Surrogate-model predictions

Q: What does ML-predicted r2SCAN give for Y on interstitial sites in charge state +3 in tetragonal ZrO2?
A: The hopping barrier for long-range diffusion is 2.45 eV.

Task: estimate the estimated HSE06 result for S substituting C and migrating via a C vacancy carrying total charge +1 in SiC (space group F-43m) (3C).
Answer: migration barrier 4.69 eV

Task: estimate the ML-estimated r2SCAN result for Zn in interstitial configuration in the 0 charge state in Al2O3 (space group R-3c) (corundum).
Answer: migration barrier 1.52 eV